formula	functional	remark	separation work [J m⁻²]
I4_1md TaAs(001)/P-4m2 HgCdTe2(100) [zincblende (110)], coincidence cell 3	ML-r2SCAN+rVV10	this method failed a lab check	2.44
R-3m Sb2Te3(0001) on P-3m1 PtSe2(0001)	ML-r2SCAN+rVV10	this method failed a lab check	0.33
Fm-3m LiCl(100)/Fd-3m Ge(100)	ML-r2SCAN+rVV10	this method failed a lab check	0.28
P6_3/mmc InSe(0001)/P-3m1 Co2AlSi2(0001)	ML-r2SCAN+rVV10	this method failed a lab check	0.36
Pm-3m LaSn3(110)/P6_3/mmc Ru(10-10)	ML-r2SCAN+rVV10	this method failed a lab check	3.22
Pm-3m Ni3Si(110)/P-4m2 InGaP2(100) [zincblende (110)]	ML-r2SCAN+rVV10	this method failed a lab check	3.18
C2/c Al2Ge2O7(100)/P6_3/mmc MoS2(0001)	ML-r2SCAN+rVV10	this method failed a lab check	0.22
P4_2/mnm RuO2(100)/P6_3mc ZnS(10-10) [4H polytype]	ML-r2SCAN+rVV10	this method failed a lab check	0.80
P6_3/mmc K3P(10-10)/Fm-3m PmPo(100)	ML-r2SCAN+rVV10	this method failed a lab check	0.46
Ibam Ba2ZnAs2(010)/Pm-3m PrB6(111)	ML-r2SCAN+rVV10	this method failed a lab check	0.75
P6_3mc CdS(0001)A/I4_1md TaP(103)	ML-r2SCAN+rVV10	this method failed a lab check	1.08
R3m GeTe(11-20)/F-43m DyNiSb(100)	ML-r2SCAN+rVV10	this method failed a lab check	1.59
P2_1/m HfSe3(001)/Fm-3m Li2Te(110)	ML-r2SCAN+rVV10	this method failed a lab check	0.23
P6_3/mmc MnSb(10-11)/I-4 Ni3P(101)	ML-r2SCAN+rVV10	this method failed a lab check	2.68
Pnma Ni2Si(001)/F-43m AlP(110)	ML-r2SCAN+rVV10	this method failed a lab check	2.12
Pnma YCuS2(001)/P-3m1 La2O2S(0001)	ML-r2SCAN+rVV10	this method failed a lab check	0.68